According to ML-GW (G₀W₀@r2SCAN), B2SnSe4 (space group C2) has a predicted band-gap energy of 2.19 eV.

At the ML-HSE06+D3 level, ScBe3As3 (space group R-3, rhombohedral) shows a predicted band-gap energy of 0.58 eV.

According to ML-DD-r2SCANH with spin-orbit coupling, ZnCd3Te4 (space group I-42m) has a predicted band-gap energy of 1.72 eV.

According to ML-HSE06, Lu15Te4Se6S2O12 (space group P-3m1, trigonal) has a predicted band-gap energy of 0.06 eV.